Estimates, from a fitted model

# ML-estimated band-gap energy [eV]; ML-estimated hardness [gigapascals]; ML-estimated highest phonon frequency [cm⁻¹]
Cr2Se2O7 = 3.05 7.0 863
BaSiH6 = 3.76 2.77 1909
HVO3 (Pbcm, #57) = 2.91 3.35 2359
RbNb(AgS2)2 (Ama2) = 2.37 1.48 435
Cu0.98Au0.02GaSeTe (I-42d, #122) = 1.40 2.87 240
Cu1.96Zn0.99Sn0.2576Ge0.0224Si0.74S4 = 2.40 3.90 522
Rb0.3Cs0.7BF4 = 10.34 1.25 1007
InSeBr = 2.49 0.88 242
K3P0.92Cl0.08O4 = 5.67 1.72 1058
Pb0.78SSr0.22 = 1.22 1.20 200
K0.675Ga0.6138In0.0062Sn0.365S2 = 2.60 1.63 417
B3As = 2.81 19.7 1023
Zn0.93Sn0.07S (F-43m, #216) = 3.21 2.41 322
Al0.5Ga1.5GeO5 = 5.59 10.1 955
MoPd0.005Se1.995 = 1.42 3.61 353
Sn0.79Ge0.21S = 1.27 0.98 310
K2GeAu2S4 = 2.89 1.39 411
Sr4CuO6 = 1.59 7.0 572
LiGeB3O7 = 6.23 10.2 1297
Sr2Bi2O7 (Imma, #74) = 2.37 7.0 674
Hg3Se1.97Te0.03Cl2 = 2.56 0.466 282
Cd0.83Hg0.17Se = 1.05 0.85 202
LiY2CuS4 = 2.32 3.20 373
GeAl2S4 = 2.83 2.29 490
Ba2.94Sr0.06In2O6 = 2.88 4.87 602
AgCuHgGeTe4 = 0.43 1.55 222
Cs3PSe4 = 2.68 0.83 440
BeGeSb2 = 0.70 5.3 498
NaIn0.8Fe0.2O2 = 2.72 4.11 557
Ir0.1Ru0.9Se2 = 0.79 10.1 299
Sb1.4As0.6Se3 = 1.21 0.74 244
La1.31Ti0.69N0.66O2.28 = 2.37 8.2 770